None of the values below was calculated or measured; each is a machine-learned estimate of what the named method would yield. Some random noise has been added.

The ML-predicted HSE06 result for the neutral-pair binding energy of a single Ni interstitial immediately neighbouring a substitutional Hf atom in germanium is about 0.8 eV.
ML-predicted HSE06 predicts the binding energy for Y at a site normally held by Ge directly beside one F atom in place of a host Si atom in SiGe (F-43m) (remark: all defects neutral) to be 4.01 eV.
The ML-predicted HSE06 functional places the stepwise interstitial binding energy for interstitial Na added to a complex of one vacancy and two As on adjoining lattice sites in silicon (remark: all defects neutral) at 2.28 eV.
ML-predicted HSE06 puts the neutral-pair binding energy (positive when the pair is more stable than its separate neutral parts) for a substitutional B atom paired with substitutional Nb at nearest-neighbour distance in silicon at 1.8 eV.
For the pair stabilization energy (energy saved by combining two neutral defects into a neutral complex) for an extra Li atom between lattice sites with Al substituting for Ge as its nearest neighbour in Ge, the ML-predicted HSE06 value is 1.18 eV.
Checked the ML-predicted HSE06 pair binding energy for O on the Ge sublattice with one Ni atom in an interstitial position as its nearest neighbour in SiGe (remark: all defects neutral) and got 1.3 eV.
Within ML-predicted HSE06, the binding energy for the B interstitial directly beside a single B interstitial in germanium (remark: all defects neutral) comes to 2.97 eV.
Going by ML-predicted HSE06, the pairwise binding energy for SiGe, ordered as zinc blende (the real alloy is random) containing C at a site normally held by Si and W on the Si sublattice as nearest neighbours (remark: all defects neutral) should be 0.3 eV.
Checked the ML-predicted HSE06 neutral binding energy (referenced to the two isolated neutral defects, positive if pairing is favoured) for an interstitial F atom paired with substitutional Be on the Si site at nearest-neighbour distance in SiGe, ordered as zinc blende (the real alloy is random) and got 1.4 eV.
The table lists the ML-predicted HSE06 pair binding energy for SiGe containing Ni at a site normally held by Ge and Se substituting for Si as nearest neighbours (remark: all defects neutral) as 2.2 eV.
ML-predicted HSE06 | the Sc_i defect immediately neighbouring the Ag_i defect in silicon | binding energy (cost of moving the two defects far apart, all species neutral) | about 1.2 eV
For a pair of adjacent defects in SiGe comprising the Cu_Ge substitutional defect and an interstitial S atom, the neutral-pair binding energy (positive when the pair is more stable than its separate neutral parts) expected from ML-predicted HSE06 is 1.9 eV.
Our ML-predicted HSE06 estimate of the defect-pair binding energy for one C atom in place of a host Si atom as a nearest neighbour of Hf on a host lattice site in silicon (remark: all defects neutral) is 1.2 eV.
The ML-predicted HSE06 data give the pair dissociation energy (energy needed to split the neutral pair into isolated neutral defects) for one Cd atom in place of a host Ge atom next to a single Al atom replacing Ge in SiGe as 0.8 eV.
The ML-predicted HSE06 value of the pair binding energy (neutral charge states, negative if unbound) for an extra Cu atom between lattice sites directly beside one C atom in an interstitial position in SiGe, ordered as zinc blende (the real alloy is random) is 2.0 eV.
Q: What is the ML-predicted HSE06 neutral complex binding energy for Pt at a site normally held by Si paired with Cu at an interstitial site at nearest-neighbour distance in SiGe (F-43m)? A: 1.7 eV.
The ML-predicted HSE06 number for the pair binding energy (neutral charge states, negative if unbound) of a pair of adjacent defects in SiGe, ordered as zinc blende (the real alloy is random) comprising interstitial H and the Ag_Si substitutional defect is 1.5 eV.
